Estimated by a model fitted to DFT

Compound & Space group & System & Method & Remark & Result \\
\hline
alpha-Al2O3 & R-3c & F on O's site next to O on Al's site & estimated HSE06 & shallow levels aren't counted & charge-state transition level (0/−) referenced to the VBM 4.5 eV \\
monoclinic ZrO2 & P21/c, no. 14 & La–vacancy complex (La_Zr–V_Zr) & ML-HSE06 & shallow levels aren't counted & charge-state transition level (−/3−) referenced to the VBM 2.13 eV \\